Surrogate-model predictions

We ran surrogate r²SCAN+rVV10 on SrHg(100) on a Li(100) substrate and found that its work per unit area to separate the interface into two free surfaces is 1.42 J m⁻².

We ran surrogate r²SCAN+rVV10 on Fddd TiSi2(001) on P63/mmc C(0001) and found that its work per unit area to separate the interface into two free surfaces is 0.38 J m⁻².

We ran surrogate r²SCAN+rVV10 on R-3c LaCuO3(10-14) on F-43m ScPtSb(110) (remark: this method failed a lab check: work of separation) and found that its work per unit area to separate the interface into two free surfaces is 3 J m⁻².

We ran surrogate r²SCAN+rVV10 on Ir(001)/orthorhombic perovskite-structured CaTiO₃(001) (remark: this method failed a lab check: a work of adhesion's change between two substrates) and found that its reversible work per unit area to separate the interface into two free surfaces is 1.54 J m⁻².

When TiN(001) on SnO2(101) (rutile structure) is calculated with surrogate r²SCAN+rVV10 (remark: this method failed a lab check: a work of adhesion's change between two substrates), the reversible work per unit area to separate the interface into two free surfaces is 2.51 J m⁻².

We ran surrogate r²SCAN+rVV10 on CoSn₂(110) on a Cs₂S(001) substrate (remark: this method failed a lab check: work of separation) and found that its work per unit area to separate the interface into two free surfaces is 0.78 J m⁻².

When TaNi₂(001) on a Sc₂C(01-11) substrate is calculated with surrogate r²SCAN+rVV10, the work per unit area to separate the interface into two free surfaces is 3.68 J m⁻².

When HoTl(110) on a MoC(10-10) substrate is calculated with surrogate r²SCAN+rVV10, the work per unit area to separate the interface into two free surfaces is 3.23 J m⁻².

We ran surrogate r²SCAN+rVV10 on YAlO₃(100) on a ZnTe(110) substrate and found that its work per unit area to separate the interface into two free surfaces is 0.53 J m⁻².

When Sr₂PdO₃(001) on a hexagonal CdS(0001)A substrate is calculated with surrogate r²SCAN+rVV10, the work per unit area to separate the interface into two free surfaces is 0.85 J m⁻².

We ran surrogate r²SCAN+rVV10 on BiI₃(0001) on a SrMg₂N₂(0001) substrate and found that its work per unit area to separate the interface into two free surfaces is 0.38 J m⁻².

When YB₄(100) on a BaSnO₃(100) substrate is calculated with surrogate r²SCAN+rVV10 (remark: this method failed a lab check: work of separation), the work per unit area to separate the interface into two free surfaces is 3.27 J m⁻².

When Pnnm FeSe2(101) on Pbcn Rh2S3(100) is calculated with surrogate r²SCAN+rVV10, the work per unit area to separate the interface into two free surfaces is 2.04 J m⁻².

When LaRh(001) on a P₂O₅(100) substrate is calculated with surrogate r²SCAN+rVV10 (remark: this method failed a lab check: work of separation), the work per unit area to separate the interface into two free surfaces is 0.68 J m⁻².

We ran surrogate r²SCAN+rVV10 on CrB₄(100) on a NbAu₂(10-10) substrate and found that its work per unit area to separate the interface into two free surfaces is 5.72 J m⁻².

When P6/mmm TaB2(10-11) on R-3m Sr2NI(0001) is calculated with surrogate r²SCAN+rVV10 (remark: this method failed a lab check: work of separation), the work per unit area to separate the interface into two free surfaces is 0.29 J m⁻².

We ran surrogate r²SCAN+rVV10 on Fm-3m Co2FeGa(100) on P-4m2 InGaP2(100) [zincblende (110)] (remark: this method failed a lab check: work of separation) and found that its work per unit area to separate the interface into two free surfaces is 2.59 J m⁻².

We ran surrogate r²SCAN+rVV10 on I4/mmm NbGa3(112) on I4/mcm Fe2B(001) and found that its work per unit area to separate the interface into two free surfaces is 4.07 J m⁻².

When I4/mmm In(001) on P-6m2 WN(10-12) is calculated with surrogate r²SCAN+rVV10, the work per unit area to separate the interface into two free surfaces is 2.66 J m⁻².

When HfTe₃(001) on a Ba₂NF(10-14) substrate is calculated with surrogate r²SCAN+rVV10 (remark: this method failed a lab check: work of separation), the work per unit area to separate the interface into two free surfaces is 0.91 J m⁻².

We ran surrogate r²SCAN+rVV10 on P63/mmc LiO(10-12) on F-43m GaP(110) and found that its work per unit area to separate the interface into two free surfaces is 1.13 J m⁻².

When Co₂B(110) on an AgYTe₂(001) substrate is calculated with surrogate r²SCAN+rVV10 (remark: this method failed a lab check: work of separation), the work per unit area to separate the interface into two free surfaces is 2.05 J m⁻².

We ran surrogate r²SCAN+rVV10 on Ta₂B(001) on an YGe₃(010) substrate and found that its work per unit area to separate the interface into two free surfaces is 4.34 J m⁻².

We ran surrogate r²SCAN+rVV10 on Pm-3m LaSn3(100) on P213 RhSi(110) and found that its work per unit area to separate the interface into two free surfaces is 2.09 J m⁻².